Approximate values from a learned model for known or invented materials

Calculations on Al3 Cr1 O6 in P321, no. 150 with ML-r²SCAN+U (remark: without LO-TO splitting) yield a highest zone-center phonon of 803 cm⁻¹.

Calculations on RbBaNF8 in P3221 with ML-DFT (r2SCAN) (remark: without LO-TO splitting) yield a highest zone-center phonon of 951 cm⁻¹.

Calculations on Ca1 N6 O5 Ta2 Zn8 in P1̄, no. 2 with ML-DFT (r2SCAN) (remark: without LO-TO splitting) yield a highest zone-center phonon of 841 cm⁻¹.

Calculations on Ca1 O14 V4 Zn3 in P1, no. 1 with ML-r²SCAN+U (remark: without LO-TO splitting) yield a highest zone-center phonon of 981 cm⁻¹.

With ML-DFT (r2SCAN), we obtain for Ga1 Ni1 V1 in F4̄3m, no. 216 (remark: without LO-TO splitting) a highest zone-center phonon of 271 cm⁻¹.

With ML-DFT (r2SCAN), we obtain for Ag1 Ba2 O8 Ti2 in C2/m, no. 12 (remark: without LO-TO splitting) a highest zone-center phonon of 820 cm⁻¹.

Calculations on Ca1 Cr3 O12 Ti1 in R3c, no. 161 with ML-DFT (r2SCAN) (remark: without LO-TO splitting) yield a highest zone-center phonon of 1081 cm⁻¹.

Calculations on SrZn(SeO4)2 in R-3 with ML-DFT (r2SCAN) (remark: without LO-TO splitting) yield a highest zone-center phonon of 898 cm⁻¹.

Calculations on Re1 Ru2 Sc1 Si4 in P1̄, no. 2 with ML-DFT (r2SCAN) (remark: without LO-TO splitting) yield a highest zone-center phonon of 473 cm⁻¹.

Calculations on MgAu4S7 in Cm with ML-r²SCAN+rVV10 (remark: without LO-TO splitting) yield a highest zone-center phonon of 415 cm⁻¹.

With ML-DFT (r2SCAN), we obtain for ZrCd in P4/nmm (remark: without LO-TO splitting) a highest zone-center phonon of 192 cm⁻¹.

Calculations on Na1 Se2 Y1 in Pmmn, no. 59 with ML-r²SCAN+rVV10 (remark: without LO-TO splitting) yield a highest zone-center phonon of 214 cm⁻¹.

With ML-r²SCAN+rVV10, we obtain for Bi2 S3 Se3 Y2 in P2₁/m, no. 11 (remark: without LO-TO splitting) a highest zone-center phonon of 291 cm⁻¹.

With ML-DFT (r2SCAN), we obtain for Zr2Co2Zn in P4/mbm (remark: without LO-TO splitting) a highest zone-center phonon of 257 cm⁻¹.

Calculations on Ba2CuPaS5 in Cmc21 with ML-DFT (r2SCAN) (remark: without LO-TO splitting) yield a highest zone-center phonon of 344 cm⁻¹.

Calculations on Ge7 Hf1 O16 in Immm, no. 71 with ML-hybrid DFT (HSE06) (remark: without LO-TO splitting) yield a highest zone-center phonon of 874 cm⁻¹.